Calculated results with some random noise added

Compound & Space group & System & Theory & Remark & Result \\
\hline
beta-Ga2O3 & C2/m & interstitial gallium beside zinc on the gallium site & approximate HSE06 & at or just beyond a band edge in HSE06 & energy of the +2/0 transition above the valence band top 3.94 eV \\
anatase (TiO2) & - & first-neighbour pair formed by the V_O defect and Nb at a site normally held by Ti & approximate HSE06 & at or just beyond a band edge in HSE06 & transition level for +3/+2 relative to the VBM 3.25 eV \\
4H-SiC & - & H atom at an interstitial site beside B substituting for Si & approximate HSE06 & at or just beyond a band edge in HSE06 & -1/-2 charge-state transition energy above the VBM 3.48 eV \\
zinc-blende GaP & F-43m & complex of S substituting for P and a vacancy on the P site & approximate HSE06 & the host may rearrange around S_P–v_P(0); S_P–v_P(-1) can rearrange into a lower defect; the host may rearrange around S_P–v_P(-1); S_P–v_P can rearrange into a lower defect & transition level above valence band (0/-1) 1.72 eV \\
monoclinic HfO2 & - & nearest-neighbour pair of one Ta atom in place of a host Hf atom and one Sr atom in place of a host Hf atom & approximate HSE06 & - & -1/-2 thermodynamic level (from VBM) 4.55 eV \\
silicon & - & complex of carbon substituting for silicon and a zinc atom occupying a silicon site & approximate HSE06 & - & energy of the -1/-2 transition above the valence band top 0.12 eV \\
bixbyite Y2O3 & - & nearest-neighbour configuration of Hf substituting for Y and a single O interstitial & approximate HSE06 & - & location of ε(+1/-1) above the valence band edge 1.8 eV \\
fluorite CaF2 & - & vacant F site next to one O atom in place of a host F atom & approximate HSE06 & - & transition level above valence band (-1/-2) 9.15 eV \\
hexagonal La2O3 & P-3m1 & Si on La's site next to interstitial O & approximate HSE06 & - & +1/-1 level relative to the VBM 1.84 eV \\
wurtzite AlN & - & scandium on the aluminum site next to a hydrogen interstitial & approximate HSE06 & - & thermodynamic charge transition level (+1/-1) from the valence band 3.39 eV \\
m-ZrO2 & - & Al on Zr's site next to N on O's site & approximate HSE06 & Al_Zr–N_O(+6) has rearranged away from the named sites; Al_Zr–N_O(+6) may not be converged; Al_Zr–N_O(+4) has rearranged away from the named sites & +6/+4 ionization level above the VBM 0.89 eV \\
β-Si3N4 & P63/m & first-neighbour pair formed by Al occupying one Si site and a vacancy left by a missing N atom & approximate HSE06 & - & -1/-2 level relative to the VBM 4.06 eV \\
bixbyite In2O3 & Ia-3 & single N atom replacing O paired with the Zr-on-In substitution at nearest-neighbour distance & approximate HSE06 & N_O–Zr_In(+5) may not be converged; N_O–Zr_In(+3) has rearranged away from the named sites & transition level above valence band (+5/+3) 0.99 eV \\
quartz (SiO2) & P3221 & S on O's site next to Zr on Si's site & approximate HSE06 & - & 0/-1 thermodynamic level (from VBM) 7.53 eV \\
wurtzite GaN & - & vacancy left by a missing N atom in the first coordination shell of In at a site normally held by Ga & approximate HSE06 & - & +3/+2 level relative to the VBM -0.49 eV \\
α-Al2O3 & - & C on Al's site next to C on Al's site & approximate HSE06 & - & ε(+4/+3) − E_V 0.19 eV \\
zinc-blende GaAs & - & Ga at an As site paired with a Li atom at an interstitial site & approximate HSE06 & - & transition level above valence band (0/-1) -0.32 eV \\